Neural-network predictions.

When monoclinic Sr₂CePuO₆ [P2₁/c, No. 14] is calculated with ML-r²SCAN+U, the predicted energy band gap is 1.58 eV.
We ran ML-r2SCAN meta-GGA on tetragonal MgAgIn₂ [I4/mmm, No. 139] and found that its predicted energy band gap is 0.00 eV.
We ran ML-r2SCAN meta-GGA on rhombohedral Ta₄MnC₅ [R3̄m, No. 166] and found that its predicted energy band gap is 0.00 eV.
We ran ML-r²SCAN+U on SnPb2MnO5 [Pnma] and found that its predicted energy band gap is 1.62 eV.
We ran ML-r2SCAN meta-GGA on rhombohedral Y₂₁Pd₃Pt₄Au₂₈ [R3̄, No. 148] and found that its predicted energy band gap is 0.00 eV.
We ran ML-r²SCAN+rVV10 on tetragonal SiTe₄O₄F₂₀ [I4̄, No. 82] and found that its predicted energy band gap is 4.77 eV.
We ran ML-r²SCAN+U on CaNi4BiRuO12 [P1] and found that its predicted energy band gap is 0.11 eV.
When orthorhombic PbCuO₂ [Imma, No. 74] is calculated with ML-r2SCAN meta-GGA, the predicted energy band gap is 0.75 eV.
When tetragonal Ti₂PdNiSb₂ [I4̄2d, No. 122] is calculated with ML-LAK, the predicted energy band gap is 0.54 eV.
When hexagonal Cr₃Bi₃C₄S₂ [P6₃/mmc, No. 194] is calculated with ML-r2SCAN meta-GGA, the predicted energy band gap is 0.00 eV.
We ran ML-r²SCANh on monoclinic ordered Hf₀.₈₇₅Ti₀.₁₂₅C₂N₄ [C2, No. 5] and found that its predicted energy band gap is 3.06 eV.
When hexagonal Mn₂VS₃ [P6̄m2, No. 187] is calculated with ML-r²SCAN+rVV10, the predicted energy band gap is 0.59 eV.
When Y10Mn3GaBi2 [P-3m1] is calculated with ML-r2SCAN meta-GGA, the predicted energy band gap is 0.00 eV.
We ran ML-r²SCAN+rVV10 on orthorhombic RbEuHgTe₃ [Cmcm, No. 63] and found that its predicted energy band gap is 0.00 eV.
We ran ML-r²SCAN+rVV10 on orthorhombic Pb₂LuTaO₆ [Pnma, No. 62] and found that its predicted energy band gap is 2.89 eV.
We ran ML-r2SCAN meta-GGA on tetragonal RbBa₂₃Sr₈O₃₂ [P4/mmm, No. 123] and found that its predicted energy band gap is 0.00 eV.
When Zr2Al5Ge [Cmmm] is calculated with ML-r2SCAN meta-GGA, the predicted energy band gap is 0.00 eV.
When monoclinic InZrSbO₆ [P2₁, No. 4] is calculated with ML-r²SCAN+rVV10, the predicted energy band gap is 3.05 eV.
We ran ML-r2SCAN meta-GGA on triclinic Li₄CoCuS₄ [P1, No. 1] and found that its predicted energy band gap is 0.46 eV.
We ran ML-r2SCAN meta-GGA on triclinic CoCd₅Pb₂Bi₂S₄ [P1, No. 1] and found that its predicted energy band gap is 0.06 eV.
When monoclinic LaTiMn [Pm, No. 6] is calculated with ML-r2SCAN meta-GGA, the predicted energy band gap is 0.00 eV.
When orthorhombic NaNbO₃ [Pnma, No. 62] is calculated with ML-r2SCAN meta-GGA, the predicted energy band gap is 2.59 eV.
We ran ML-r²SCAN+U on monoclinic YNbO₄·H₂O [C2/c, No. 15] and found that its predicted energy band gap is 4.34 eV.
When tetragonal Ca₇Zn₅Ag₂PtAu₄ [P4/nmm, No. 129] is calculated with ML-r2SCAN meta-GGA, the predicted energy band gap is 0.00 eV.